Estimates, from a fitted model

For each compound: ML-estimated forbidden gap [eV]; ML-estimated Debye temperature [K]; ML-estimated Young's modulus [GPa]; ML-estimated hardness H [GPa]
NdAg2NO5 | 2.84 230 50 1.74
B3InO [Pm-3m] | 1.84 520 213 13.8
Ca<sub>2</sub>La<sub>2</sub>MgO<sub>6</sub> | 5.34 460 173 7.3
Fe<sub>4</sub>Nd<sub>2</sub>O<sub>9</sub>Sr<sub>3</sub>Te<sub>2</sub> | 1.01 340 126 5.8
IrPbBrO2 | 1.76 190 73 2.63
CsSnCl<sub>2.19</sub>Br<sub>0.81</sub> | 2.44 160 25.2 0.55
Se<sub>2</sub>TlY | 1.54 190 60 1.57
CrPb<sub>2</sub>S<sub>5</sub> | 1.12 180 36.1 1.27
K<sub>4</sub>S<sub>15</sub>Zr<sub>3</sub> | 2.43 260 39.8 1.86
Li<sub>2</sub>As<sub>0.7</sub>S<sub>0.3</sub>B | 1.99 460 92 5.3
Ca<sub>2</sub>F<sub>8</sub>Pd | 3.03 340 62 2.75
CsP<sub>2</sub>Se<sub>8</sub>Tl | 1.99 140 19.9 1.02
K2CsBSe3 | 2.94 140 15.9 0.90
GaNd<sub>2</sub>O<sub>9</sub>RbSi<sub>2</sub> | 5.67 440 128 8.0
Ag<sub>2</sub>InGaTe<sub>3.8</sub>O<sub>0.2</sub> | 1.11 170 42.4 1.70
BiOsSe | 0.29 280 185 4.95
CdN<sub>2</sub>Si | 3.15 560 236 12.1
GeO<sub>4</sub>PbZn | 3.67 290 75 4.41
Ag<sub>2</sub>Cs<sub>2</sub>Se<sub>4</sub>Ti | 2.02 160 32.1 1.68
NaFeTiSe4 | 0.59 190 32.8 1.61
Ni(BrO3)2 | 3.88 290 52 3.18
Br<sub>3</sub>EuK | 3.02 150 23.2 0.56
AuS<sub>3</sub>Ta | 0.79 210 63 2.08
Cd0.07Ca0.93O | 6.07 600 179 5.6
BaCaZn<sub>0.98</sub>Cd<sub>0.02</sub>Sb<sub>2</sub> | 0.57 220 57 2.76
MoS<sub>1.61</sub>Se<sub>0.39</sub> | 1.83 300 94 5.00
HgGa4As4Se | 0.97 270 90 4.08
Mg<sub>0.31</sub>Co<sub>0.69</sub>GeP<sub>2</sub> | 0.83 460 146 8.4
Ag<sub>3</sub>AlP<sub>2</sub> | 0.86 240 79 2.21
BClO | 7.81 240 19.6 2.73
Y<sub>0.796</sub>Sc<sub>0.199</sub>Eu<sub>0.005</sub>PO<sub>3.6</sub>S<sub>0.4</sub> | 4.78 500 122 7.4
AgAsGeSe<sub>4</sub> | 1.67 180 35.9 1.37